Surrogate-model predictions

I41/amd WB(001) on C2/m Pt3Si(10-1) by ML-predicted r2SCAN+rVV10 -> W_sep 3.46 J m-2
V-terminated V3Si(111) covered by Al(001) by ML-predicted r2SCAN+rVV10 (remark: this method has passed no lab check, and failed one on pairs that react) -> W_sep 3.59 J m-2
Cu(100) [Fm-3m] with a HfH2(112) [I4/mmm] overlayer by ML-predicted r2SCAN+rVV10 -> W_sep 2.3 J m-2
CdTe(111)B [F-43m] with a HfW2(111) [Fd-3m] overlayer by ML-predicted r2SCAN+rVV10 (remark: this method failed a lab check: work of separation) -> W_sep 2.61 J m-2
BaNbO3(111) [Pm-3m] with a Mo3Ge(100) [Pm-3n] overlayer by ML-predicted r2SCAN+rVV10 -> W_sep 3.12 J m-2
CuZn(110) on TaN(10−10) (tungsten carbide structure) by ML-predicted r2SCAN+rVV10 (remark: this method has passed no lab check, and failed one on pairs that react) -> W_sep 1.79 J m-2
P63/mmc C(0001) on Pm-3m TiIr3(111) by ML-predicted r2SCAN+rVV10 -> W_sep 0.79 J m-2
PbSe(100) [Fm-3m] with a BN(0001) [P63/mmc] overlayer by ML-predicted r2SCAN+rVV10 -> W_sep 0.33 J m-2
CaZrO3(001) [Pnma] with a CsAu(100) [Pm-3m] overlayer by ML-predicted r2SCAN+rVV10 -> W_sep 0.66 J m-2
TiSi2(021) [Cmcm] with a PdHg(101) [P4/mmm] overlayer by ML-predicted r2SCAN+rVV10 -> W_sep 2.21 J m-2
Im-3m Mo(110) on P63/mcm Hf5Si3(10-10) by ML-predicted r2SCAN+rVV10 -> W_sep 5.32 J m-2
LaBr3(11-20) [P63/m] with a GdSb(100) [Fm-3m] overlayer by ML-predicted r2SCAN+rVV10 (remark: this method failed a lab check: work of separation) -> W_sep 0.54 J m-2
NbN(10-10) [P-6m2] with a Cu3Ge(001) [Pmmn] overlayer by ML-predicted r2SCAN+rVV10 -> W_sep 1.46 J m-2
NbAu2(11-20) [P6/mmm] with a Ru(10-11) [P63/mmc] overlayer by ML-predicted r2SCAN+rVV10 -> W_sep 4.71 J m-2
ZrTe(10-11) [P-6m2] with a Mo2B(101) [I4/mcm] overlayer by ML-predicted r2SCAN+rVV10 -> W_sep 3.57 J m-2
I4/mmm VNi3(001) on Pm-3m BaNbO3(110) by ML-predicted r2SCAN+rVV10 -> W_sep 2.43 J m-2
GaP(110) [F-43m] with a CaZnF4(101) [I41/a] overlayer by ML-predicted r2SCAN+rVV10 -> W_sep 1.11 J m-2
Pm-3m LaPd3(110) on Pm-3m NdB6(111) by ML-predicted r2SCAN+rVV10 -> W_sep 2.44 J m-2
Nb(110) [Im-3m] with a TiC(100) [Fm-3m] overlayer by ML-predicted r2SCAN+rVV10 -> W_sep 3.88 J m-2
I-43d Cu15Si4(100) on I-42m Ag2BaGeS4(001) by ML-predicted r2SCAN+rVV10 (remark: this method failed a lab check: work of separation) -> W_sep 1.13 J m-2
RbDyO2(10-11) [R-3m] with a LaH2(111) [Fm-3m] overlayer by ML-predicted r2SCAN+rVV10 (remark: this method failed a lab check: work of separation) -> W_sep 0.83 J m-2
Sr2Nb2O7(010) [Cmc21] with a Na2Se(110) [Fm-3m] overlayer by ML-predicted r2SCAN+rVV10 -> W_sep 0.56 J m-2
BiSe2(100) [C2/m] with a Cs2TeCl6(110) [Fm-3m] overlayer by ML-predicted r2SCAN+rVV10 -> W_sep 0.27 J m-2
MgCl2(0001) [P-3m1] with a CaAgP(10-10) [P-62m] overlayer by ML-predicted r2SCAN+rVV10 -> W_sep 0.33 J m-2